ML estimates for real and hypothetical materials:

Crystal	Space group	Theory	Hole mass [m₀]
tetragonal Na6LaYSc4Te12	#119	ML-r²SCAN+rVV10	0.53